Estimates for ideal, clean interfaces

At the estimated r2SCAN+rVV10 level, TaN(10-10) [P-62m]/PrN(100) (remark: this method failed a lab check: work of separation) shows an interfacial work of separation of 2.47 J/m^2.
At the estimated r2SCAN+rVV10 level, Nb₃Te(110)/AlSb(110) (remark: this method failed a lab check: work of separation) shows an interfacial work of separation of 2.99 J/m^2.